Estimates from a network trained on simulations for materials that may not exist.

ML-r²SCAN+rVV10 run on P4_2/mmc PtS(100)/I4/mmm Na4OI2(001) finished: dipole potential step across the interface = 1.4 eV
ML-r²SCAN+SOC run on C16H12N6O2 (P2_1/c) finished: conduction band spin-splitting energy = 0 meV
ML-r2SCAN run on Mn3CoGe12Ir14Au8 (Imm2) finished: average volume per atom = 16 Å³ per atom
ML-r2SCAN run on Y24Ir3Pd3W2 (P4/mmm) finished: cohesive energy = 5.0 eV atom⁻¹
ML-r2SCAN run on LaIr5Ga2 (Immm) finished: B = 200 GPa
ML-r²SCAN+U run on BaNaLaHfO6 (P2_1/c) finished: net magnetic moment μ = 0.01 μB/atom
ML-r²SCAN+rVV10 run on Sr4Cu (Cmmm) finished: ħω_p (max) = 3.0 eV
ML-r2SCAN run on Ca6Cr2Mo6H (R-3) finished: d ln μ/d ln V of the magnetic moment μ = 1.1